These calculated values have been blurred a little, so none is exact.

For the LaOCl/YOI vdW heterojunction, approximate r²SCAN+rVV10 with HSE06 band edges gives the CBO (LaOCl − YOI) as about 0.30 eV.
Question: For the ZrSeS/MoSTe vdW heterojunction (remark: unreliable, as it has next to no gap), what is the CBO (ZrSeS − MoSTe) in approximate r²SCAN+rVV10 with HSE06 band edges? Answer: -0.91 eV.
Based on approximate r²SCAN+rVV10 with HSE06 band edges, the CBO (SnS − MoSe2) for SnS on MoSe2 is estimated at about 0.66 eV.
With exchange and correlation described by approximate r²SCAN+rVV10 with HSE06 band edges, the CBO (SnS − PtS2) for the SnS/PtS2 vdW heterojunction is 0.88 eV.
Approximate r²SCAN+rVV10 with HSE06 band edges | the Mo0.5W0.5S2/WSe2 vdW heterojunction | CBO (Mo0.5W0.5S2 − WSe2) | -0.60 eV
The entry for the SnSe2/Mo0.5W0.5Te2 vdW heterojunction (remark: unreliable, as it has next to no gap) records the approximate r²SCAN+rVV10 with HSE06 band edges CBO (SnSe2 − Mo0.5W0.5Te2) as -1.23 eV.
Question: For the SnSe2/TeO2 vdW heterojunction, what is the CBO (SnSe2 − TeO2) in approximate r²SCAN+rVV10 with HSE06 band edges? Answer: -2.23 eV.
In the approximate r²SCAN+rVV10 with HSE06 band edges description of the In2Se3-tet/WSe2 vdW heterojunction, the CBO (In2Se3-tet − WSe2) is -0.4 eV.
Method: approximate r²SCAN+rVV10 with HSE06 band edges; property: CBO (Mo0.75W0.25Te2 − MoSeS); structure: the Mo0.75W0.25Te2/MoSeS vdW heterojunction; value: 0.4 eV.
For reference, the approximate r²SCAN+rVV10 with HSE06 band edges CBO (CdBr2 − MoTeS) for the CdBr2/MoTeS vdW heterojunction is 1.26 eV.
We consider the MgI2/HfNCl vdW heterojunction, for which the approximate r²SCAN+rVV10 with HSE06 band edges CBO (MgI2 − HfNCl) is about 1.6 eV.
The approximate r²SCAN+rVV10 with HSE06 band edges CBO (arsenene − GaSe) for the arsenene/GaSe vdW heterojunction is about 0.35 eV.
